Estimates, from a fitted model

For each compound: ML-estimated formation enthalpy [eV/atom]; ML-estimated bulk modulus B [GPa]; ML-estimated total thermal conductivity [W/(m K)]
indium trichloride: -1.40 13.4 1.7
Ba(AlH4)2: -0.27 26.1 3.9
Sr(HO)$_{2}$: -2.01 31.8 8
Bi$_{12.5}$Sm$_{2}$ReO$_{24}$: -1.62 72 1.0
TeS: 0.00 17.0 1.9
Rb$_{4}$ZnCl$_{6}$: -2.10 15.3 0.72
hexagonal Cs$_{2}$Eu (P6$_{3}$/mmc, hexagonal): 0.02 3.55 1.8
VCd$_{3}$: 0.11 77 32